Estimates from a network trained on simulations for known or invented materials (not first-principles results)

Crystal	Space group	Method	D_calc [g/cm³]
monoclinic Y2Nb3Si4	P2_1/c	ML-r2SCAN	5.90
monoclinic Au3Cu2Ga2	C2/m	ML-r2SCAN	13.1